Machine-learning estimates, not calculations

## MgAg (110) [Pm-3m]/CuAl2 (211) [I4/mcm] junction
ML-r²SCAN+rVV10 results
work per unit area to separate the interface into two free surfaces: 2.1 J/m2